Ge2Sb2Te5(0001) covered by Hf(0001) was studied in ML-r2SCAN+rVV10 (remark: this method failed a lab check), where its interface separation energy equals 2.03 J m-2.